- La-Th compound LaTh31 [Pm-3m]: ML-r²SCAN ΔHf 0.0 eV atom⁻¹
- ZrSiSe/1L-InSe: ML-r²SCAN+rVV10 with HSE06 band edges (remark: this method failed a lab check) electron Schottky barrier 0.8 eV
- Fm-3m TiN(100) on P4/nmm LaOF(100): ML-r²SCAN+rVV10 with HSE06 band edges (remark: this method failed a lab check) electron Schottky barrier 2.1 eV
- CoLi3MoO15V7 [Cmm2]: ML-r²SCAN+U estimated band gap 0.7 eV
- junction between InGaSb (In fraction 0.0625) and Al0.0625Ga0.9375As0.75P0.25 on a (001) InP substrate: ML-HSE06 + SOC (remark: this method failed a lab check) conduction band lineup (Al0.0625Ga0.9375As0.75P0.25 measured from In0.0625Ga0.9375Sb) -0.4 eV
- HfSi in contact with β-Ga2O3(-201): ML-r²SCAN with HSE06 band edges (remark: this method failed a lab check) electron Schottky barrier -0.2 eV
- cubic MgO(100) on cubic CdTe(111)B: ML-r²SCAN+rVV10 with HSE06 band edges valence band lineup (MgO measured from CdTe) -1.9 eV
- junction between Hg0.375Cd0.125Mg0.5Te and InSb on a (001) CdTe substrate: ML-HSE06 + SOC (remark: this method failed a lab check) conduction band lineup (InSb measured from Hg0.375Cd0.125Mg0.5Te) -0.4 eV